| Formula | Symmetry | Case | Theory | Remark | Result |
|---|---|---|---|---|---|
| scandium diboride on gallium nitride (10-10) | - | - | ML-DFT-r2SCAN | - | interfacial energy 1.10 J m-2 |
| Sc2Ga4O9 | P-3c1 | (11-20) surface plane | ML-DFT-r2SCAN | - | surface energy per unit area 1.47 J m-2 |
| BaCl2F12 | P-1 | V_{F}, in the growth regime where the defect forms most readily | ML-r2SCAN+rVV10 with HSE06 band edges | further charges may be stable | defect formation energy with EF halfway between the VBM and CBM 0.83 eV |
| K2Hf6As2N7 | P42/ncm | (100) surface plane | ML-DFT-r2SCAN | - | workfunction 2.95 eV |
| Rb2Cd3Re3TeSe8 | C2/c | - | ML-r2SCAN+rVV10 | - | estimated band-gap energy 1.26 eV |
| Ag2CoAu | Pm-3m | - | ML-DFT-r2SCAN | - | heat of formation 0.16 eV/atom |
| amorphous SiO2/HfO2 with a mixed-oxide dipole layer (75% Po, 25% B) | - | - | ML-DFT-r2SCAN | a learned potential made the glass; this method failed a lab check; the HfO2 is largely crystalline | ΔVt -0.895 V |
| a-(SiO2)0.913(Ta2O5)0.087 | - | - | ML-DFT-HSE06 | a learned potential made the glass | estimated Eg (with band tails) 5.63 eV |